README: all listed values are machine-learned estimates of what the stated method would give and should not be cited as calculations or measurements. Some random noise has been added.

For reference, the ML-r2SCAN bulk-to-interface transfer energy (dopant energy at the best interface site minus that in the semiconductor) for Ge substituting for Si in the interfacial region of amorphous AlN₀.₁₄O₁.₂₉/Si(001) (remark: an idealized interface; a learned potential made the glass) is about -0.36 eV.
[ML-r2SCAN] The segregation energy per atom (most stable interface position minus a position inside the semiconductor) for substitutional In on the Si site where LaGe meets Si(111) (remark: an idealized interface) is -0.98 eV.
For the segregation energy (best interface site versus semiconductor bulk, negative values favour pile-up) of the Ru_i defect located at the Si(001)/amorphous AlN₀.₁₄O₁.₂₉ boundary (remark: an idealized interface; a learned potential made the glass), ML-r2SCAN yields about 0.2 eV.
Within ML-r2SCAN, the segregation energy (energy change on moving the dopant from inside the semiconductor to its most stable interface site) for Zn on a host lattice site at the Si(001) face beneath a layer of Pt₃In (relaxed from COD 9009698) (remark: an idealized interface) comes to -1.8 eV.
Applied to an interstitial vanadium atom at an interface site in the Pt₃In (relaxed from COD 9009698)/Si(001) stack (remark: an idealized interface), ML-r2SCAN gives the dopant segregation energy (positive if the dopant prefers the semiconductor interior to every interface site) as -2.3 eV.
For reference, the ML-r2SCAN segregation energy for a single H interstitial at the buried interface of NiGe-covered Si(111) (remark: an idealized interface) is -0.6 eV.
For the WNi₄/Ge(111) heterointerface hosting the Nb_i defect (remark: an idealized interface), the solute segregation energy (energy with the dopant at its preferred interface site less that with it in the semiconductor) at the ML-r2SCAN level of theory is -2.5 eV.
We consider interstitial N at the plane of contact between Rh and Ge(110) (remark: an idealized interface), for which the ML-r2SCAN segregation energy per atom (most stable interface position minus a position inside the semiconductor) is about -1.2 eV.
The value we adopt for the ML-r2SCAN energy of segregation (dopant at the optimal interface site minus dopant in the semiconductor) of a single H interstitial in the interfacial region of YGe (CrB type)/Si(110) (remark: an idealized interface) is -1.41 eV.
ML-r2SCAN | a single B interstitial located at the Si(001)/TaGe₂ boundary (remark: an idealized interface) | solute segregation energy (energy with the dopant at its preferred interface site less that with it in the semiconductor) | -3.1 eV
Entry for the Zr interstitial placed at the Hf₅Ge₃ (Mn5Si3 type)-on-Si(111) interface (remark: an idealized interface): ML-r2SCAN segregation energy per dopant atom = about -3.35 eV.
As for the Cr_i defect in the interfacial region of Hf (hcp)/Ge(001) (remark: an idealized interface), the interface segregation energy with ML-r2SCAN comes out at -3.0 eV.
ML-r2SCAN | an interstitial Fe atom at the boundary between Si(001) and a film of amorphous Al₀.₆Si₀.₄O₁.₇ (remark: an idealized interface; a learned potential made the glass) | segregation energy (energy change on moving the dopant from inside the semiconductor to its most stable interface site) | about 0.2 eV
For one Mo atom in an interstitial position at the boundary between Si(111) and a film of WP₂ (remark: an idealized interface), ML-r2SCAN gives the dopant segregation energy (best interface site relative to the semiconductor interior, negative if the interface is preferred) as about -2.76 eV.
Property: segregation energy (negative when the best interface site is more stable than a site inside the semiconductor); system: a single C atom replacing Si at the junction of Mg (hcp) and Si(001) (remark: an idealized interface); ML-r2SCAN value: -0.5 eV.
The interfacial segregation energy for In at a site normally held by Si located at the Si(001)/V₃B₂ (relaxed from COD 1510850) boundary (remark: an idealized interface), according to ML-r2SCAN, is -1.29 eV.
ML-r2SCAN predicts the interface segregation energy (referenced to the dopant inside the semiconductor, negative if the best interface site attracts it) for the P-on-Si substitution where Li (bcc) meets SiGe(110) (remark: an idealized interface) to be -1.60 eV.
